Learned estimates of DFT results for materials that may not exist:

ML-r2SCAN gives Ba3BiPd2 (space group #12) a transverse sound speed of 1.35 km/s.
ML-r2SCAN predicts that In4CoCu (space group #97) has a transverse sound speed of 1.91 km/s.
ML-r2SCAN predicts that BaRh5Sb2 (space group #71) has a transverse sound speed of 2.26 km/s.
ML-r2SCAN gives Ga4Au4Al (space group #12) a transverse sound speed of 1.30 km/s.